Surrogate-model predictions for materials that may not exist (not first-principles results):

With ML-r2SCAN+rVV10, we obtain for orthorhombic Bi<sub>2</sub>ZrO<sub>5</sub> (Pnma) an E<sub>form</sub> of -2.20 eV atom⁻¹. With ML-r2SCAN+rVV10, we obtain for orthorhombic SrLaYLuO<sub>5</sub>Br (Pcca) a predicted VBM–CBM gap of 4.28 eV. Calculations on Pm-3m LaMg(100) on P-3m1 Ge2Sb2Te5(0001) with ML-r2SCAN+rVV10 (remark: this method failed a lab check) yield a work of separation per unit area of 2.30 J/m². Calculations on monoclinic Gd<sub>2</sub>OF<sub>4</sub> (C2/c) with ML-DFT-r2SCAN (remark: without LO-TO splitting) yield a top zone-centre optical mode of 538 cm⁻¹. Calculations on the junction between SrGe<sub>0.25</sub>Ti<sub>0.75</sub>O<sub>3</sub> and CaSnO<sub>3</sub>, strained to K<sub>0.5</sub>Ag<sub>0.5</sub>NbO<sub>3</sub> (001) with an ML model of a dielectric-dependent hybrid + SOC (remark: this method failed a lab check) yield a valence band discontinuity ΔE<sub>v</sub> (positive if higher in SrTi<sub>0.75</sub>Ge<sub>0.25</sub>O<sub>3</sub>) of 1.01 eV. With ML-r2SCAN+rVV10, we obtain for the (001) surface of orthorhombic arsenic pentoxide (As<sub>2</sub>O<sub>5</sub>) (Pmmn) a VBM depth below vacuum of 9.35 eV. Calculations on the trigonal MgO<sub>2</sub>H<sub>2</sub> (0001)/hexagonal Si<sub>3</sub>N<sub>4</sub> (0001) interface with ML-r2SCAN+rVV10 with HSE06 band edges yield a valence band discontinuity ΔE<sub>v</sub> (positive if higher in MgO<sub>2</sub>H<sub>2</sub>) of -3.42 eV. Calculations on the 1L HfSe<sub>2</sub>/TiN (100) interface with ML-r2SCAN+rVV10 with HSE06 band edges (remark: this method failed a lab check) yield a Schottky barrier height for electrons of 0.14 eV. With ML-DFT-r2SCAN, we obtain for the (311) surface of monoclinic Sc<sub>5</sub>Ge<sub>2</sub> (C2/c) a workfunction of 3.48 eV. Calculations on amorphous Ge26Si6S68 with ML-DFT-r2SCAN (remark: a learned potential made the glass) yield a static dielectric constant ε<sub>0</sub> of 5.64. With ML-r2SCAN+rVV10 with HSE06 band edges, we obtain for CuAu (101) on LaGaO<sub>3</sub> (010) a Schottky barrier height for electrons of 3.16 eV. With ML-r2SCAN+rVV10 with HSE06 band edges, we obtain for rhombohedral CaPdF<sub>6</sub> (01-12) covered by hexagonal V<sub>2</sub>AlC (0001) (remark: this method failed a lab check) a Schottky barrier height for electrons of 1.09 eV. Calculations on tetragonal LuPt<sub>3</sub> (I4mm) with ML-DFT-HSE06 yield a predicted VBM–CBM gap of 0.00 eV. Calculations on the (20-1) surface of Mn5S8 (C2/m) with ML-DFT-r2SCAN yield a workfunction of 5.23 eV. With ML-r2SCAN with HSE06 band edges, we obtain for Ni on Hf's site in Sr7Hf(BO3)6 (R-3) (remark: further charges may be stable) a (0/-1) level relative to the valence band maximum of 1.67 eV. Calculations on orthorhombic CaSb<sub>2</sub>Pd<sub>3</sub>Rh<sub>5</sub> (Pmma) with ML-DFT-r2SCAN yield a free-carrier plasma frequency of 3.11 eV.